Predictions of a model fitted to DFT for real and hypothetical materials (not simulated directly).

Calculations on cubic HgAl₂Te₄(311) surface (Fd3̄m) with ML-r²SCAN yield an E_surf of 0.27 J/m2.

Calculations on the (110) surface of BaCa(SO4)2 (P-1) with ML-r²SCAN yield an E_surf of 0.40 J/m2.

Calculations on monoclinic PtAuSb₄(111̄) surface (P2₁/c) with ML-r²SCAN yield an E_surf of 0.65 J/m2.

With ML-r²SCAN, we obtain for tetragonal U₂NiSb₄(100) surface (P4̄m2) an E_surf of 0.97 J/m2.